Estimates, from a fitted model

Table. ML-estimated lattice constant c [Å].
trigonal YZnAgP2 [P-3m1]: 6.6
LuMn6GaSi5 [P6/mmm]: 8.2
LaTm3Bi4O12 [R32]: 13.8
tetragonal PrFe0.49AsRu0.51O [P4/nmm]: 9.1
hexagonal Au6K4O5 [P-62c]: 7.3
tetragonal Ho0.85Er0.15Os2Si2 [I4/mmm]: 9.9
tetragonal MgAg0.9071Na0.0579Ni0.005Sb0.99 [I-4c2]: 10.1
tetragonal BaI2F8 [I-4]: 9.6
hexagonal Ba6Sr(ClBr6)2 [P-6]: 6.0
rhombohedral ReHg2Br6 [R-3]: 13.0
F6GaLiMg [P42/mnm]: 7.3
tetragonal Na7Cl3O2 [I4/mmm]: 14.0
Sr3NaMoO6 [R-3c]: 11.6
tetragonal PrCoB3 [I4mm]: 9.6
rhombohedral PdRuF6 [R-3]: 11.9
hexagonal Ti3Al0.72Ga0.28C2 [P63/mmc]: 21.4
tetragonal MgTb2Cu2 [P4/mbm]: 3.94
rhombohedral Se6RhBr3 [R-3c]: 12.2
tetragonal Ba2ZnH2Cl3O2 [I41/acd]: 12.8
hexagonal TmIr2Sn [P63/mmc]: 7.7
hexagonal CuGeAs [P63/mmc]: 13.4
tetragonal Ta3Mn5Si2 [P4/mbm]: 4.79
tetragonal La3Tb22 [I41/amd]: 12.2
YIn2Ag2 [I4/mmm]: 10.2